| Crystal | Symmetry | Theory | Result |
|---|---|---|---|
| SnSi2O6 | #15 | ML-r2SCAN | ion-clamped dielectric constant 2.90 |
| MgBaP2 | #189 | ML-r2SCAN | ion-clamped dielectric constant (r²SCAN) 7.21 |
| Ca2SnSb2 | Cmc21 | ML-r²SCAN and r²SCAN+rVV10 | ion-clamped dielectric constant 15.4 |
| LiSb3O8 | #3 | ML-HSE06 | ion-clamped dielectric constant 3.77 |